ML-r2SCAN+rVV10 gives bilayer Ta (remark: this method failed a lab check) a W_sep of 0.399 J/m^2.